Estimated by a model fitted to DFT

surrogate HSE06 run on wurtzite AlN (space group No. 186), zirconium-on-aluminum substitution adjacent to a chlorine-on-nitrogen substitution finished: binding energy of the complex (energy released on pairing) for (Cl_{N}-Zr_{Al})[0] formed from Cl_{N}[0] + Zr_{Al}[0] = 1.35 eV